Be₂BO₂(BO₃) (Ima2), temperature: 300 by ML-r²SCAN => average LTC at 300 K excluding isotope scattering, from r2SCAN Boltzmann transport calculations 16 W/(m·K)
La₄Au₆O₁₅ (C2/c) by ML-r²SCAN => average LTC at 300 K excluding isotope scattering, from r2SCAN Boltzmann transport calculations 7 W/(m·K)
LaHS (P6₃/mmc) by ML-r²SCAN => average LTC at 300 K excluding isotope scattering, from r2SCAN Boltzmann transport calculations 12 W/(m·K)
ZnIn₂TeSe₆ (P4₂/mnm), at 300 K by ML-r²SCAN => isotopically pure κ_ph 1.3 W/(m·K)
K₄La₃US₈ (Cmcm), at 300 K by ML-r2SCAN+rVV10 => isotopically pure κ_ph 2.8 W/(m·K)
Sc4InMo3O16 (C2/c) by ML-r²SCAN => average LTC at 300 K excluding isotope scattering, from r2SCAN Boltzmann transport calculations 3 W/(m·K)
Na₂ScInS₄ (I4̄), at 300 K by ML-r²SCAN => isotopically pure κ_ph 1.7 W/(m·K)
Rb3YTaVO8 (P-1), at 300 K by ML-r²SCAN => isotopically pure κ_ph 1.0 W/(m·K)
ScMgCBr (R3̄m), temperature: 300 by ML-r2SCAN+rVV10 => average LTC at 300 K excluding isotope scattering, from r2SCAN Boltzmann transport calculations 7 W/(m·K)
Ca2InGaO5 (Ima2), at 300 K by ML-r²SCAN => isotopically pure κ_ph 4 W/(m·K)
Sb₂Te₂S (P3), at 300 K by ML-r2SCAN+rVV10 => isotopically pure κ_ph 1.1 W/(m·K)
NiCoV₄O₁₂ (P1), at 300 K by ML-r2SCAN+U => isotopically pure κ_ph 2.8 W/(m·K)
SiSe (Cmc2₁) by ML-r2SCAN+rVV10 => average LTC at 300 K excluding isotope scattering, from r2SCAN Boltzmann transport calculations 11 W/(m·K)
K₃Rb₆AcP₄ (I4₁/a), temperature: 300 by ML-r²SCAN => average LTC at 300 K excluding isotope scattering, from r2SCAN Boltzmann transport calculations 0.5 W/(m·K)
Mg2Be6Hg5Se7S6 (Cmc21) by ML-r2SCAN+rVV10 => average LTC at 300 K excluding isotope scattering, from r2SCAN Boltzmann transport calculations 1.3 W/(m·K)
Na₆MnTe₄ (P6₃mc), at 300 K by ML-r2SCAN+rVV10 => isotopically pure κ_ph 0.7 W/(m·K)